Q: What does ML-DFT (r2SCAN) give for TaTi4AlN6 [R3, #146]?
A: The formation energy is -1.68 eV/atom.

Q: What does ML-DFT (r2SCAN) give for the (010) TiGe7O16 surface [Immm, #71]?
A: The ionization energy is 8.11 eV.

Q: What does ML-PBE0 give for Cd2P2O7 [C2/m, #12]?
A: The formation energy is -2.05 eV/atom.

Task: estimate the ML-DFT (r2SCAN) result for a Nb5Si3 contact on α-Ga2O3(0001).
Answer: interface energy -0.12 J/m²

Q: What does ML-r2SCAN+rVV10 give for the (021) surface of In4S4 [P21/c]?
A: The surface energy is 0.57 J/m2.

Q: What does ML-DFT (r2SCAN) give for La3Pd3Rh [Cmcm]?
A: The predicted band gap is 0.00 eV.

Q: What does ML-r2SCAN and r2SCAN+rVV10 give for LaInSe2 [Cm, #8]?
A: The static dielectric constant is 26.7.

Task: estimate the ML-DFT (r2SCAN) result for NaCuO [P4/nmm, #129].
Answer: electronic permittivity 4.10

Task: estimate the ML-r2SCAN+rVV10 result for CsS(011) (Immm) on top of KI(110) (Fm-3m) (remark: this method failed a lab check).
Answer: work of separation 0.24 J/m²

Task: estimate the ML-DFT (r2SCAN) result for Sn2W2Cl9 [P1, #1].
Answer: formation energy -1.06 eV/atom

Q: What does ML-r2SCAN+rVV10 give for C25H35NO4 [P1, #1]?
A: The shear modulus is 5.2 GPa.

Task: estimate the ML-hybrid DFT (HSE06) result for Sr6CaGa4O13 [R-3, #148] (remark: without LO-TO splitting).
Answer: highest zone-center phonon frequency 776 cm-1

Q: What does ML-DFT (r2SCAN) give for CdAl4Si7 [P-3m1, #164]?
A: The shear modulus is 35.9 GPa.

Q: What does ML-r2SCAN+rVV10 give for the (501) TiIr4Pd3Rh8 surface [Imm2, #44]?
A: The surface energy is 2.70 J/m2.

Q: What does ML-DFT (r2SCAN) give for amorphous As6Ge25Sb6Se63 (remark: a learned potential made the glass)?
A: The static dielectric constant is 10.7.

Task: estimate the ML-DFT (r2SCAN) result for the Pb3Sn/a-SiO2 interface (remark: a learned potential made the glass; this method failed a lab check).
Answer: effective work function 3.96 eV

Task: estimate the ML-DFT (r2SCAN) result for Zr6FeAl2 on AlGaAs2(001).
Answer: interface energy -0.25 J/m²

Q: What does ML-r2SCAN+U give for CaMoF5 [C2/c, #15]?
A: The bulk modulus is 75 GPa.

Q: What does an ML model of a dielectric-dependent hybrid + SOC give for PbZr0.75Ge0.25O3/SrZrO3 on KNbO3(001) (remark: this method failed a lab check)?
A: The hole barrier from the first layer into the second is 1.23 eV.

Q: What does ML-r2SCAN+rVV10 give for La2Mo5O9 [P4/mmm]?
A: The predicted band gap is 0.00 eV.

Q: What does ML-HSE06 on a learned potential's paths give for migration of the Mn interstitial in zincblende MnTe (ion charge: 2, path: the easiest)?
A: The migration barrier is 0.77 eV.

Q: What does ML-DFT (r2SCAN) give for the (201) Ta2FeB2 surface [P4/mbm, #127]?
A: The work function is 4.57 eV.

Q: What does ML-r2SCAN+rVV10 give for a-HfBaON (28.9 at.% Hf, 13.6 at.% Ba, 29.3 at.% O and 28.1 at.% N) (remark: a learned potential made the glass)?
A: The Young's modulus is 89 GPa.

Q: What does ML-r2SCAN+rVV10 give for amorphous aluminum phosphorus oxide (P/(Al+P) = 0.32) (remark: a learned potential made the glass)?
A: The Young's modulus is 100 GPa.